Crystal	Space group	Case	Functional	Frequency ω at which the normalized cumulative κ_L reaches 90% [1/cm]
BaP₄S₂	No. 62	for T = 300 K	ML-r2SCAN+rVV10	180
Li₂₀Al₄H₇F₂₅	No. 146	for T = 300 K	ML-r2SCAN	147
Hg₂MgSe₃	No. 44	for T = 300 K	ML-r2SCAN+rVV10	105
RaCa₂Si₂O₇	No. 15	for T = 300 K	ML-r2SCAN	289
CaLa₂HfO₆	No. 146	for T = 300 K	ML-r2SCAN	141
K₂Na₁₄Sc₆Ti₃O₂₄	No. 2	for T = 300 K	ML-r2SCAN	231
K2Mn(SeO3)2	R-3m	at 300 K	ML-r2SCAN+U	222
Be₂MnAlO₅	No. 46	for T = 300 K	ML-r2SCAN+U	316